Machine-learned estimates follow: all values approximate what the named method would give, and none is a calculation or measurement. Some random noise has been added.

When the Sc₃Si₅/SiGe(110) interface with a single Fe interstitial (remark: an idealized interface) is treated with surrogate DFT (r2SCAN), the interfacial segregation energy is -3.2 eV.
The surrogate DFT (r2SCAN) number for the segregation energy (minimum dopant energy over interface sites minus its energy within the semiconductor) of interstitial Ag at the strontium (fcc)/silicon(110) interface (remark: an idealized interface) is about -3.5 eV.
In this work, the energy of segregation (dopant at the optimal interface site minus dopant in the semiconductor) for S on the Si sublattice in the interfacial region of pentatantalum trisilicide/SiGe(001) (remark: an idealized interface) at the surrogate DFT (r2SCAN) level is -3.5 eV.
What does surrogate DFT (r2SCAN) give for the work of separation (relaxed, with the impurity staying on whichever surface gives the lower energy) of rhodium(001) on hafnium oxide (1̄11) (baddeleyite type) with Zr impurities at 6.9e14 cm⁻² where the two meet (remark: not checked against measurements)? 1.3 J/m2.
For the segregation energy per dopant atom for one Au atom in an interstitial position located at the silicon(111)/PdGa boundary (remark: an idealized interface), the surrogate DFT (r2SCAN) value is about -2.2 eV.
According to surrogate DFT (r2SCAN), the dopant segregation energy (best interface site relative to the semiconductor interior, negative if the interface is preferred) for the Cr_i defect at the interface of tantalum monoboride on silicon(110) (remark: an idealized interface) equals -1.9 eV.
Applied to C on a host lattice site at the interface of germanium(110) with an overlayer of CuGa₂ (relaxed from COD 1524302) (remark: an idealized interface), surrogate DFT (r2SCAN) gives the segregation energy as about -0.2 eV.
